Compound & Symmetry & Theory & Result \\
\hline
Y$_{2}$In$_{7}$ & P$\bar{3}$m1, trigonal & ML-DFT (r2SCAN) & bulk modulus K 58 GPa \\
(111)-oriented Ru$_{3}$Zn surface & Pm$\bar{3}$m, cubic & ML-DFT (r2SCAN) & E$_{vac}$ − E$_{F}$ 4.93 eV \\